Estimates for ideal, clean interfaces

1. cubic TiCoSb(100) deposited on rhombohedral LiRhO2(10-14): ML-predicted r²SCAN+rVV10 interface separation energy 2.48 J m-2
2. TiSi2(010) (Cmcm) deposited on monoclinic InTaO4(110): ML-predicted r²SCAN+rVV10 (remark: this method failed a lab check: work of separation) interface separation energy 2.09 J m-2
3. P4/mmm FePt(100) on R-3m PtCoO2(0001): ML-predicted r²SCAN+rVV10 interface separation energy 5.24 J m-2
4. P42/mnm IrO2(100) on Immm V3B4(001): ML-predicted r²SCAN+rVV10 interface separation energy 5.3 J m-2
5. Bi(0001) on a Pd-terminated PdCoO2(0001) substrate: ML-predicted r²SCAN+rVV10 (remark: this method has passed no lab check, and failed one on pairs that react) work of interfacial separation per unit area 2.61 J m-2
6. cubic BeSe(110) deposited on monoclinic InNbO4(010): ML-predicted r²SCAN+rVV10 interface separation energy 1.16 J m-2
7. α-Al(111) deposited on tetragonal Ta2Ni(211): ML-predicted r²SCAN+rVV10 interface separation energy 4.16 J m-2
8. Pm-3m TbZn(110) on P63mc CdS(11-20): ML-predicted r²SCAN+rVV10 (remark: this method failed a lab check: work of separation) interface separation energy 1.7 J m-2
9. CuAu(101) on an Al-terminated LiAlO2(101) substrate: ML-predicted r²SCAN+rVV10 (remark: this method failed a lab check: a work of adhesion's change between two substrates) work of interfacial separation per unit area 1.17 J m-2
10. cubic NbN(100) deposited on WC-type ZrTe(10-11): ML-predicted r²SCAN+rVV10 interface separation energy 1.96 J m-2
11. P63/mmc Sr(10-11) on I41md TaAs(103): ML-predicted r²SCAN+rVV10 interface separation energy 1.79 J m-2
12. I-4 ZnAl2Se4(100) on Cmc21 Bi2GeO5(100): ML-predicted r²SCAN+rVV10 interface separation energy 1 J m-2
13. C-type Tm2O3(110) deposited on spinel ZnCr2O4(110): ML-predicted r²SCAN+rVV10 interface separation energy 1.79 J m-2
14. orthorhombic Nb2C(100) deposited on hexagonal BaAgSb(10-12): ML-predicted r²SCAN+rVV10 (remark: this method failed a lab check: work of separation) interface separation energy 1.96 J m-2
15. rhombohedral Y2C(0001) deposited on hexagonal HfB2(0001): ML-predicted r²SCAN+rVV10 interface separation energy 4.27 J m-2
16. monoclinic TaSe3(10-2) deposited on orthorhombic Nb2B3(010): ML-predicted r²SCAN+rVV10 interface separation energy 2.31 J m-2
17. fcc Pb(111) deposited on trigonal NiTe2(0001): ML-predicted r²SCAN+rVV10 interface separation energy 0.76 J m-2
18. cubic Ir3Ge7(110) deposited on orthorhombic YF3(010): ML-predicted r²SCAN+rVV10 (remark: this method failed a lab check: work of separation) interface separation energy 0.52 J m-2
19. Pt(111) on a MgB2(10−11) substrate: ML-predicted r²SCAN+rVV10 (remark: this method has passed no lab check, and failed one on pairs that react) work of interfacial separation per unit area 3.9 J m-2
20. Fm-3m Ag(110) on Fm-3m LiI(100): ML-predicted r²SCAN+rVV10 (remark: this method failed a lab check: work of separation) interface separation energy 0.51 J m-2
21. α-ZnAl2S4(110) deposited on tetragonal Ga2AsP(100) [zincblende (110)]: ML-predicted r²SCAN+rVV10 interface separation energy 0.65 J m-2
22. R-3m PdCoO2(01-12) on I4/mmm Sr2ZnN2(110): ML-predicted r²SCAN+rVV10 (remark: this method failed a lab check: work of separation) interface separation energy 1.37 J m-2
23. hexagonal V2AlC(0001) deposited on hexagonal NbN(10-11): ML-predicted r²SCAN+rVV10 interface separation energy 4.16 J m-2
24. Cc Cu2GeSe3(010) on Cmcm Ca3VN3(001): ML-predicted r²SCAN+rVV10 interface separation energy 1.66 J m-2